- α-Eu2GeS4, (102) surface: ML-r²SCAN+rVV10 IP 3.4 eV
- GeW3S3 in P63/m, (21-30) surface: ML-r²SCAN+rVV10 surface energy γ 0.4 J/m²